Surrogate-model predictions

[ML-estimated HSE06 hybrid DFT] ordered Hf₀.₅Zr₀.₅O₂ in No. 7, Ti–Sc defect pair (TiZr–ScHf), alloy with ordered site occupancy (remark: shallow levels aren't counted): transition level above valence band (-1/-2) = 3.97 eV
[estimated HSE06 hybrid DFT] rutile GeO2 in P42/mnm, N on O's site next to Zn on Ge's site (remark: shallow levels aren't counted): transition level above valence band (+2/+1) = 1.16 eV
[surrogate HSE06 hybrid DFT] 2H-tungsten(IV) sulfide in No. 194, Ge–Al defect pair (GeW–AlW) (remark: shallow levels aren't counted): transition level above valence band (-1/-2) = 0.49 eV
[ML-predicted HSE06 hybrid DFT] C in Fd-3m, interstitial Be next to interstitial N (remark: shallow levels aren't counted): transition level above valence band (0/-1) = 5 eV
[ML-estimated HSE06 hybrid DFT] 2H-tungsten(IV) selenide in No. 194, F–As defect pair (FSe–AsSe) (remark: shallow levels aren't counted): transition level above valence band (0/-1) = 1.26 eV
[ML-estimated HSE06 hybrid DFT] monoclinic zirconium(IV) oxide in No. 14, vacancy–vacancy defect pair (VZr–VZr) (remark: shallow levels aren't counted): transition level above valence band (-1/-2) = 1.79 eV
[estimated HSE06 hybrid DFT] hexagonal lanthanum sesquioxide, Li–Na defect pair (Liᵢ–Na_La) (remark: shallow levels aren't counted): transition level above valence band (+1/-1) = 0.99 eV
[surrogate HSE06 hybrid DFT] baddeleyite-type hafnium(IV) oxide, O–In defect pair (Oᵢ–In_Hf) (remark: shallow levels aren't counted): transition level above valence band (+2/+1) = 0.34 eV